Estimates for ideal, clean interfaces

ML-r2SCAN+rVV10 gives the tetragonal Pt3Ge (112)/face-centered cubic Pt (111) interface a work of separation W_sep of 3.27 J/m^2. ML-r2SCAN+rVV10 predicts that P42/nmc ZrO2(001) on Fd-3m ZnAl2O4(100) has a work of separation W_sep of 2.62 J/m^2.